A machine-learned model estimated all of the following values to approximate the stated functional; they are not calculations or measurements. Some random noise has been added.

The binding energy (cost of moving the two defects far apart, all species neutral) that ML-HSE06 assigns to the 1NN complex of a single Cl interstitial with one Be atom in place of a host Ga atom in GaSb (F-43m) is 1.0 eV.
ML-HSE06 predicts the complex binding energy (sum of the two neutral formation energies minus that of the neutral pair) for an extra B atom between lattice sites adjacent to Hf on the Ti sublattice in rutile TiO2 to be 0.5 eV.
Going by ML-HSE06, the pairwise binding energy for one Nb atom in an interstitial position captured by the Sb vacancy in zinc-blende GaSb (remark: all defects neutral) should be 2.36 eV.
Applied to substitutional Sb on the Se site directly beside substitutional Al on the Mo site in monolayer MoSe2, ML-HSE06 gives the pair binding strength (energy by which the neutral pair lies below its separate neutral constituents) as about 1.07 eV.
Using ML-HSE06, we find that the pair binding strength (energy by which the neutral pair lies below its separate neutral constituents) for an interstitial B atom in the first coordination shell of Se on the O sublattice in α-quartz SiO2 is 0.52 eV.
Note on the Ag interstitial in the first coordination shell of Cu at an interstitial site in cuprite Cu2O: pairing energy (isolated neutral defects minus neutral pair, positive if bound) with ML-HSE06 is about 0.88 eV.
Result for Be at a site normally held by B adjacent to an extra Ru atom between lattice sites in bulk hexagonal BN, ML-HSE06 level, neutral complex binding energy: about 4.5 eV.
The entry for an interstitial Au atom immediately neighbouring a single W interstitial in rutile SnO2 records the ML-HSE06 neutral binding energy (referenced to the two isolated neutral defects, positive if pairing is favoured) as 1.8 eV.
Question: For one Ta atom in place of a host Ge atom adjacent to a single Ge vacancy in rutile GeO2 (remark: all defects neutral), what is the pair binding energy in ML-HSE06? Answer: 3.6 eV.
The ML-HSE06 binding energy (drop in energy from two distant neutral defects to one neutral pair) for Hf occupying one C site and an interstitial W atom in adjacent positions in the C lattice is 3.02 eV.
ML-HSE06 predicts the neutral binding energy (referenced to the two isolated neutral defects, positive if pairing is favoured) for interstitial Pd and one Bi atom in place of a host C atom in adjacent positions in the 4H-SiC lattice to be 1.2 eV.
Note on a pair of adjacent defects in SnO (P4/nmm) comprising a single Mo interstitial and a single Hf atom replacing Sn (remark: all defects neutral): defect-pair binding energy with ML-HSE06 is about -0.3 eV.
As for the first-neighbour pair formed by Zn at an interstitial site and the Pt_i defect in SrTiO3, the association energy (energy released on pairing, with all species neutral) with ML-HSE06 comes out at 0.7 eV.
For the defect-pair binding energy of one Cl atom adsorbed on the sheet and an adsorbed Li atom in adjacent positions in the monolayer MoSe2 lattice (remark: all defects neutral), ML-HSE06 yields 3.0 eV.
The table lists the ML-HSE06 neutral-pair binding energy for the nearest-neighbour pair of the Cd-on-Be substitution and Sb substituting for Be in BeO (P63mc) as 1.29 eV.
Q: What is the ML-HSE06 binding energy (neutral pair relative to its separate neutral parts, positive if bound) for the 1NN complex of one Se atom in place of a host S atom with an added Zr atom on top of the layer in monolayer WS2? A: 0.5 eV.
System: C at a site normally held by N with Ba on the B sublattice as its nearest neighbour in bulk hexagonal BN; functional: ML-HSE06; pair binding energy (energy of the isolated neutral defects minus that of the neutral pair): 0.5 eV.
